ML estimates for materials that may not exist:

Na2Cr2US6 (C2/m) | ML-HSEsol | low-frequency dielectric constant: 11.3
BaSrMn4As2P2 (I4mm) | ML-r²SCANh | low-frequency dielectric constant: 18.7
La2Th3S9 (I-4m2) | ML-hybrid DFT (HSE06) | low-frequency dielectric constant: 21.1
SrBi2O4 (C2/m) | ML-r²SCAN and r²SCAN+rVV10 | low-frequency dielectric constant: 18.2
Mg2Pb5O12 (P-1) | ML-DFT (r2SCAN) | low-frequency dielectric constant: 17.6
Ba2SrY2Zn2PtO10 (C2/m) | ML-r²SCAN and HSE06 | low-frequency dielectric constant: 17.2
Y2Ge2O7 (C2/m) | ML-r²SCAN and HSE06 | low-frequency dielectric constant: 10.0
Y2Ti3InGeO10 (P-1) | ML-DFT (r2SCAN) | low-frequency dielectric constant: 27.2
Si3O7 (Pmmn) | ML-r²SCAN+U+rVV10 and HSE06 | low-frequency dielectric constant: 4.15
AlGaBr2F12 (R-3m) | ML-r²SCAN+U and HSE06 | low-frequency dielectric constant: 5.47
Ba3GaB3S3O6 (P-1) | ML-DFT (r2SCAN) | low-frequency dielectric constant: 8.7
MgWO4 (F-43m) | ML-DFT (r2SCAN) | low-frequency dielectric constant: 3.64
Rb2C2O4 (rubidium oxalate) (P21/c) | ML-DFT (r2SCAN) | low-frequency dielectric constant: 5.55
Gd2GaScO6 (P21/c) | ML-hybrid DFT (HSE06) | low-frequency dielectric constant: 22.6
Ba2UO3N (Immm) | ML-DFT (r2SCAN) | low-frequency dielectric constant: 25.8
CuFe2O4 (copper ferrite) (Pnma) | ML-r²SCAN+U and HSE06 | low-frequency dielectric constant: 19.6